CeTlS₂ [No. 166], 300 K by ML-r2SCAN+rVV10 => ω at 90% κ_ph accumulation 164 cm^-1
Hg₃Cd₃Te₄Se₂ [No. 182] by ML-r2SCAN and r2SCAN+rVV10 => sub-bandgap reflectance 0.27